Calculated results with some random noise added

Task: estimate the approximate HSE06 result for Sc replacing a Hf atom in ferroelectric orthorhombic HfO2 (remark: the host may rearrange around Sc_Hf(+1)).
Answer: ε(+1/0) referenced to the valence band edge -0.02 eV